Estimates from a network trained on simulations (not simulated directly):

Task: estimate the ML-r2SCAN with spin–orbit coupling result for K2HfTe3O12 [R-3m].
Answer: r2SCAN gap with the coupling 2.57 eV

Task: estimate the ML-r2SCAN with spin–orbit coupling result for C12H8CdSb2O5 [No. 2].
Answer: r2SCAN gap with the coupling 3.17 eV

Q: What does ML-r2SCAN with spin–orbit coupling give for C8Li8Br4O2S [No. 9]?
A: The r2SCAN gap with the coupling is 2.86 eV.

Task: estimate the ML-r2SCAN with spin–orbit coupling result for Sr3Sc3Te6As2F9 [No. 2].
Answer: r2SCAN gap with the coupling 0.56 eV

Task: estimate the ML-r2SCAN with spin–orbit coupling result for CaAg2Ta2O7 [No. 71].
Answer: r2SCAN gap with the coupling 1.72 eV

Q: What does ML-r2SCAN with spin–orbit coupling give for FrRbNa2Br4 [No. 10]?
A: The r2SCAN gap with the coupling is 4.37 eV.

Q: What does ML-r2SCAN with spin–orbit coupling give for RbNb(PO4)2 [No. 12]?
A: The r2SCAN gap with the coupling is 3.17 eV.

Task: estimate the ML-r2SCAN with spin–orbit coupling result for SnBiO2N [No. 140].
Answer: r2SCAN gap with the coupling 1.26 eV

Task: estimate the ML-r2SCAN with spin–orbit coupling result for Hf2TiSe3O12 [No. 194].
Answer: r2SCAN gap with the coupling 3.14 eV

Q: What does ML-r2SCAN with spin–orbit coupling give for RaHfBe2In2O8 [No. 1]?
A: The r2SCAN gap with the coupling is 3.12 eV.

Q: What does ML-r2SCAN with spin–orbit coupling give for Ba2Sr3CdMg2Si4O16 [No. 6]?
A: The r2SCAN gap with the coupling is 4.46 eV.

Task: estimate the ML-r2SCAN with spin–orbit coupling result for K3NaScRhF10 [No. 1].
Answer: r2SCAN gap with the coupling 2.74 eV